# Predictions of a model fitted to DFT for possibly hypothetical materials

Formula; Symmetry; Theory; E_coh [eV per atom]
tetragonal Au₇Pd₄Zn₆Sc; P4/mmm; ML-r²SCAN; 3.37
monoclinic Mo₂Ta₂Sc₃RbO₁₆; P2/c; ML-r²SCAN; 6.52
orthorhombic Cd₂Ca₅; Ibam; ML-r²SCAN; 2.00
MnAlPdPb2O9; F-43m; ML-r²SCAN; 4.42